Neither calculated nor measured, every value below is a machine-learned model's estimate of what the named method would find. Some random noise has been added.

Within the ML-predicted HSE06 hybrid DFT approximation, the pair binding energy (positive means attraction) for neutral pair from neutral constituents for Co_{Ga}-Be_{Ga} in 3C-GaP takes the value 0.00 eV.
The work of separation obtained with ML-predicted r2SCAN meta-GGA for the Nb(110)-on-NaCl(110) interface carrying 3.8 atoms/nm² of oxygen (remark: not checked against measurements) is about 0.40 J m⁻².
ML-predicted r2SCAN+rVV10 | an interface holding 9.2e14 nitrogen atoms per square centimetre between Ag(001) and TiN(110) (remark: this method has passed no lab check, and failed one on pairs that react) | relaxed work of separation (impurity left on the energetically preferred surface) | 1.57 J m⁻²
Within ML-predicted r2SCAN+rVV10, the relaxed interfacial work of separation for an interface holding chlorine at a coverage of 1/3 ML between Zn(0001) and Ti-terminated Ti2AlC(0001) (remark: this method has passed no lab check, and failed one on pairs that react) comes to about 0.77 J m⁻².
Evaluating the segregation energy for interstitial titanium where Ni3Ge meets Si(100) (remark: an idealized interface) with ML-predicted r2SCAN meta-GGA gives -1.8 eV.
The ML-predicted HSE06 hybrid DFT result for the complex binding energy (neutral pair from neutral constituents, isolated defects minus complex) of Re on Ge's site next to interstitial B in diamond-cubic Ge (Fd-3m) is 2.7 eV.
The ML-predicted r2SCAN+rVV10 relaxed adhesion energy (work per area to split the interface, minimized over which surface keeps the impurity) for TiSi(001) covered first with boron at 9.2 atoms per nm² and then with Al3Sc(111) (remark: this method has passed no lab check, and failed one on pairs that react) is 2.6 J m⁻².
ML-predicted r2SCAN+rVV10 puts the relaxed separation energy per unit area for Sb(0001) on ZnO(10-10) with 6.0 atoms/nm² of fluorine where the two meet (remark: this method failed a lab check: a work of adhesion's change between two substrates) at 0.8 J m⁻².
System: Pd(111)/ZnO(11-20) with 2.3e14 atoms/cm² of oxygen between film and substrate (remark: this method failed a lab check: a work of adhesion's change between two substrates); functional: ML-predicted r2SCAN+rVV10; relaxed separation work (lower of the values for leaving the impurity on the film or on the substrate): 1.2 J m⁻².
Applied to Rh(001)/4H-structured SiC(10-10) with nitrogen at a dose of 1.3e15 cm^-2 between film and substrate (remark: this method failed its lab check), ML-predicted r2SCAN+rVV10 gives the relaxed adhesion energy (work per area to split the interface, minimized over which surface keeps the impurity) as 2.42 J m⁻².
In ML-predicted HSE06 hybrid DFT, the pair binding energy for neutral defects (energy released on pairing) associated with a V_Al-Zr_Al pair in aluminium arsenide is about 2.4 eV.
The binding energy of the complex (positive = bound) for neutral defects obtained with ML-predicted HSE06 hybrid DFT for Ge on Si's site next to interstitial vanadium in diamond cubic Si (Fd-3m) is -0.1 eV.
For Cu3Au(111) on tetragonal zirconia-structured ZrO2(101) with 1.0e15 atoms/cm² of phosphorus between them (remark: not checked against measurements), the relaxed work of separation expected from ML-predicted r2SCAN meta-GGA is about 0.1 J m⁻².
Estimated work of separation (relaxed separated slabs minus the joined interface, per unit area, with the impurity on its preferred side) for a film of Cu(001) on VSi-terminated V3Si(001) with silicon at an areal density of 2.3 nm^-2 at the interface (remark: this method has passed no lab check, and failed one on pairs that react) (ML-predicted r2SCAN+rVV10): about 3.55 J m⁻².
For the interface segregation energy (referenced to the dopant inside the semiconductor, negative if the best interface site attracts it) for an interface between YSb (rock salt) and Si(100) containing the B_Si substitutional defect (remark: an idealized interface), the ML-predicted r2SCAN meta-GGA value is about -0.5 eV.
Next is the selenium-tantalum pair (Se_Si–Ta_i) in diamond cubic Si (Fd-3m, cubic), where ML-predicted HSE06 hybrid DFT puts the binding energy for neutral pair from neutral constituents (isolated defects minus complex) at 0.9 eV.
The ML-predicted HSE06 hybrid DFT attachment energy (one extra neutral interstitial joining a neutral cluster, positive if bound) for the defect in diamond-cubic germanium (#227) made by adding a single nickel interstitial to the Mg4V complex is about 1.6 eV.
Q: What is the ML-predicted r2SCAN+rVV10 relaxed separation work for Sn(100) bonded to HfN(001) with 7.1 hydrogen atoms per square nanometre in between (remark: this method has passed no lab check, and failed one on pairs that react)? A: about 1.4 J m⁻².
